Rough figures, taken from calculations and perturbed at random.

Q: What is the approximate HSE06 + spin-orbit coupling shift of the electron barrier for B for Ge in plane 3 (site 2, with 4 Ge as neighbours) at a contact of amorphous Ti0.50Ge0.50 on Ge, sample 1? A: 0.39 eV.
We report the approximate r2SCAN (VASP, relaxed, k points: 6) shift of the electron barrier for Ga for Ge in plane 5 (site 3, with 3 Ge and 1 Si as neighbours) at a contact of amorphous Ti0.50(Si,Ge)0.50 on Si0.5Ge0.5, sample 9 as about 0.72 eV.
Estimated shift of the electron barrier for Sb for Si in plane 1 (site 1, with 1 Ti, 3 Ge and 1 Si as neighbours) at a contact of amorphous Ti0.50(Si,Ge)0.50 on Si0.5Ge0.5, sample 21 (approximate r2SCAN (VASP, relaxed, spin orbit: False)): about 0.0 eV.
Q: What is the approximate r2SCAN (VASP, relaxed, k points: 4) shift of the electron barrier for sample 12 of Si$_{0.5}$Ge$_{0.5}$ contacted by amorphous Ti$_{0.50}$(Si,Ge)0.50 with the Si atom at site 2 of plane 3 (adjacent to 2 Ge and 2 Si) replaced by As? A: -0.80 eV.
